Room-temperature ML-estimated Young modulus of Fe3.8Ge0.2N0.95: 234 gigapascals